# Learned estimates of DFT results (not calculations)

[ML-r2SCAN+rVV10] Ni(001) on Sr-ended SrMoO3(001) (cubic perovskite structure) (remark: this method failed a lab check): W_adh (upper limit 2 × metal surface energy) = 1.58 J/m²
[ML-r2SCAN+rVV10] Sb(0001) on Li3PO4(010) (lithiophosphate structure) (remark: this method failed a lab check): W_adh (upper limit 2 × metal surface energy) = 0.247 J/m²
[ML-r2SCAN+rVV10] Ga(010) on Ta3N5(110) (pseudobrookite structure) (remark: this method failed a lab check): W_adh (upper limit 2 × metal surface energy) = 1.21 J/m²
[ML-r2SCAN+rVV10] film of Rh (001) on MoN-ended MoN (11−20) (δ-MoN structure) (remark: this method failed a lab check): W_adh (upper limit 2 × metal surface energy) = 4.35 J/m²
[ML-r2SCAN+rVV10] film of Ni (111) on NaTaO3 (001) (orthorhombic perovskite structure) (remark: this method failed a lab check): W_adh (upper limit 2 × metal surface energy) = 1.20 J/m²
[ML-r2SCAN+rVV10] film of Cu (111) on Bi2O3 (010) (bismite structure) (remark: this method failed a lab check): W_adh (upper limit 2 × metal surface energy) = 0.78 J/m²
[ML-r2SCAN+rVV10] film of Al (001) on CeO2 (111) (fluorite structure) (remark: this method failed a lab check): W_adh (upper limit 2 × metal surface energy) = 1.75 J/m²
[ML-r2SCAN+rVV10] Cu(001) on Zr-ended CaZrO3(010) (orthorhombic perovskite structure) (remark: this method failed a lab check): W_adh (upper limit 2 × metal surface energy) = 1.28 J/m²
[ML-r2SCAN+rVV10] Sb(0001) on RuO2(101) (rutile structure) (remark: this method failed a lab check): W_adh (upper limit 2 × metal surface energy) = 0.56 J/m²
[ML-r2SCAN+rVV10] film of Au (001) on RhSi (110) (FeSi structure) (remark: this method failed a lab check): W_adh (upper limit 2 × metal surface energy) = 2.49 J/m²
[ML-r2SCAN+rVV10] film of Mg (0001) on Sr2TiO4 (001) (K2NiF4 structure) (remark: this method failed a lab check): W_adh (upper limit 2 × metal surface energy) = 0.86 J/m²
[ML-r2SCAN+rVV10] film of Ca (111) on TaSi2 (11−21) (C40 structure) (remark: this method failed a lab check): W_adh (upper limit 2 × metal surface energy) = 1.12 J/m²
[ML-r2SCAN+rVV10] Mo(110) on LaGaO3(120) (orthorhombic perovskite structure) (remark: this method failed a lab check): W_adh (upper limit 2 × metal surface energy) = 2.08 J/m²
[ML-r2SCAN+rVV10] AgMg(110) on MgSiN2(010) (β-NaFeO2 structure) (remark: this method failed a lab check): W_adh (upper limit 2 × metal surface energy) = 1.37 J/m²
[ML-r2SCAN+rVV10] film of Pb (001) on SrVO3 (110) (cubic perovskite structure) (remark: this method failed a lab check): W_adh (upper limit 2 × metal surface energy) = 0.50 J/m²
[ML-r2SCAN+rVV10] film of Pt (001) on Ti-ended TiB2 (0001) (aluminium diboride structure) (remark: this method failed a lab check): W_adh (upper limit 2 × metal surface energy) = 4.87 J/m²